Machine-learning estimates.

ML-DFT-r2SCAN run on hexagonal Al₁₂Cu₇Er₂ (space group P6̄, No. 174) finished: interband contribution to ε2 at 1.5 eV = 37.2
ML-DFT-r2SCAN run on rhombohedral Pd₂₁Ga₆ScYCa₃ (space group R3̄m, No. 166) finished: interband contribution to ε2 at 1.5 eV = 23.9
ML-DFT-r2SCAN run on MgHf6Sb2 (space group P-62m) finished: interband contribution to ε2 at 1.5 eV = 26.1
ML-r2SCAN+rVV10 run on monoclinic Cu₂Ba₃As₄ (space group C2/m, No. 12) finished: interband contribution to ε2 at 1.5 eV = 12.3
ML-r2SCAN+rVV10 run on cubic Sc₂Y₄Li₉Sr₃ (space group F4̄3m, No. 216) finished: interband contribution to ε2 at 1.5 eV = 13.9
ML-DFT-r2SCAN run on monoclinic Mg₄Au₇Ca₃ (space group C2/m, No. 12) finished: interband contribution to ε2 at 1.5 eV = 20.6
ML-DFT-r2SCAN run on orthorhombic Pb₅Mn₄ (space group Fmmm, No. 69) finished: interband contribution to ε2 at 1.5 eV = 31.1
ML-DFT-r2SCAN run on tetragonal Ru₃HfDy₂ (space group P4/mmm, No. 123) finished: interband contribution to ε2 at 1.5 eV = 13.4
ML-DFT-r2SCAN run on tetragonal Pd₂Ir₃Mo₃Ni (space group P4mm, No. 99) finished: interband contribution to ε2 at 1.5 eV = 47.7
ML-DFT-r2SCAN run on orthorhombic Cd₂PdNd (space group Cmcm, No. 63) finished: interband contribution to ε2 at 1.5 eV = 20.6
ML-DFT-r2SCAN run on hexagonal Rh₆Ru₃Ti₈Mg₄ (space group P6₃/mmc, No. 194) finished: interband contribution to ε2 at 1.5 eV = 29.5
ML-DFT-r2SCAN run on tetragonal Sc₄La₂Si₃O₂ (space group I4/mmm, No. 139) finished: interband contribution to ε2 at 1.5 eV = 13.4
ML-DFT-r2SCAN run on rhombohedral V₆Ta (space group R3̄, No. 148) finished: interband contribution to ε2 at 1.5 eV = 27.7
ML-DFT-r2SCAN run on monoclinic Pd₃RhTi (space group C2/m, No. 12) finished: interband contribution to ε2 at 1.5 eV = 42.7
ML-DFT-r2SCAN run on orthorhombic Al₂GaZnIn (space group Pma2, No. 28) finished: interband contribution to ε2 at 1.5 eV = 48.0
ML-DFT-r2SCAN run on Sr2Ca2Ga3Ge3 (space group C2) finished: interband contribution to ε2 at 1.5 eV = 13.0
ML-DFT-r2SCAN run on orthorhombic Hf₇Ta₂Ti₃ (space group Immm, No. 71) finished: interband contribution to ε2 at 1.5 eV = 26.5
ML-DFT-r2SCAN run on orthorhombic Ag₁₁Al₆La₁₁Ca₂ (space group Cmcm, No. 63) finished: interband contribution to ε2 at 1.5 eV = 25.0
ML-r2SCAN+rVV10 run on monoclinic Nb₅TaSe₈ (space group Pm, No. 6) finished: interband contribution to ε2 at 1.5 eV = 12.7
ML-DFT-r2SCAN run on BaMgZnPt2 (space group Imm2) finished: interband contribution to ε2 at 1.5 eV = 17.3
ML-DFT-r2SCAN run on Ti5Ni2Pt (space group I4/mcm) finished: interband contribution to ε2 at 1.5 eV = 28.3
ML-DFT-r2SCAN run on tetragonal Ni₂Co₂InLa₂Ge₃ (space group P4̄m2, No. 115) finished: interband contribution to ε2 at 1.5 eV = 19.2
ML-DFT-r2SCAN run on CaRh6Bi4 (space group P-6m2) finished: interband contribution to ε2 at 1.5 eV = 24.5
ML-DFT-r2SCAN run on monoclinic Ir₃Co₃Fe₄Al₃Mn (space group C2/m, No. 12) finished: interband contribution to ε2 at 1.5 eV = 26.0
ML-DFT-r2SCAN run on tetragonal Pt₆Ni₅In₂NbHf₂ (space group P4₂/mmc, No. 131) finished: interband contribution to ε2 at 1.5 eV = 37.1
ML-DFT-r2SCAN run on hexagonal ZnAuBa (space group P6̄2m, No. 189) finished: interband contribution to ε2 at 1.5 eV = 17.7
ML-DFT-r2SCAN run on orthorhombic Sn₈Cu₄Ga₃Al (space group Imm2, No. 44) finished: interband contribution to ε2 at 1.5 eV = 42.2
ML-DFT-r2SCAN run on Nb3LaN (space group Pm-3m) finished: interband contribution to ε2 at 1.5 eV = 30.8
ML-DFT-r2SCAN run on Pt6Ni2B (space group Fm-3m) finished: interband contribution to ε2 at 1.5 eV = 31.7
ML-DFT-r2SCAN run on monoclinic BaCaZn₃FeAs₂Rh₅ (space group Cm, No. 8) finished: interband contribution to ε2 at 1.5 eV = 26.2
ML-DFT-r2SCAN run on cubic Au₄AgSr (space group F4̄3m, No. 216) finished: interband contribution to ε2 at 1.5 eV = 20.9
ML-DFT-r2SCAN run on hexagonal Y₃Zr₃Si₄Os₃N (space group P6₃mc, No. 186) finished: interband contribution to ε2 at 1.5 eV = 20.7